| compound | symmetry | system | method | remark | result |
|---|---|---|---|---|---|
| hexagonal Ni1 Pt1 | No. 191 | one platinum and one nickel atom with their lattice sites swapped, charge: 0 | ML-r2SCAN | - | formation energy of a pair of neighbouring anti-site defects 0.59 eV |
| orthorhombic Li1 Nb3 O8 | No. 63 | neutral V_O, O-rich conditions | ML-r2SCAN | - | energy of formation 5.11 eV |
| a-Sn0.5In0.27Ti0.19Hf0.04O1.865 | - | - | ML-r2SCAN+rVV10 | a learned potential made the glass | ρ 6.38 g cm⁻³ |
| ZrSi3/a-ZrO2 stack | - | - | ML-r2SCAN | a learned potential made the glass; this method failed a lab check | effective work function of the metal on the dielectric 3.91 eV |
| W3Mg/a-HfO2 stack | - | - | ML-r2SCAN | a learned potential made the glass; this method failed a lab check | effective work function of the metal on the dielectric 3.42 eV |
| PtCoO2 on AlGaSb2(110) | - | - | ML-r2SCAN with HSE06 band edges | this method failed a lab check | n-SBH 0.54 eV |
| HfIr3 contact to Ga2AsSb(001) | - | - | ML-r2SCAN with HSE06 band edges | this method failed a lab check | n-SBH 0.15 eV |
| a-Ge0.37Ti0.26Hf0.19Nb0.18O2.09 | - | - | ML-r2SCAN with HSE06's shift | a learned potential made the glass; this method failed a lab check | estimated Eg (Tauc) 4.42 eV |
| monoclinic yttrium orthosilicate (10-1)/cubic barium fluoride (110) | - | - | ML-r2SCAN+rVV10 | this method failed a lab check | interfacial work of separation 0.95 J m-2 |
| trigonal tin disulfide (0001)/cubic germanium(111) | - | - | ML-r2SCAN+rVV10 with HSE06 band edges | - | valence band offset (SnS2 relative to Ge) -1.56 eV |
| Zr2Pd contact to 6H-SiC(000-1) | - | - | ML-r2SCAN | - | interfacial energy σ 0.98 J m-2 |
| Li2TiGeO5 | P4/nmm | - | ML-r2SCAN | - | mh 1.85 m_0 |
| tetragonal Au1 C1 Hf1 Ti2 | No. 123 | - | ML-PBEsol | - | electron-phonon resistivity at 300 K 33.2 μΩ·cm |
| monoclinic B36 C1 Si9 Ti2 | No. 8 | - | ML-r2SCAN | - | modulus of elasticity in shear 148 GPa |
| orthorhombic Al1 Ir1 Sb1 (001) surface | No. 62 | - | ML-r2SCAN | - | surface energy γ 0.96 J m-2 |
| a-P0.28C0.72 (mass density 3.028 g cm⁻³) | - | - | ML-r2SCAN+rVV10 | a learned potential made the glass | E 420 GPa |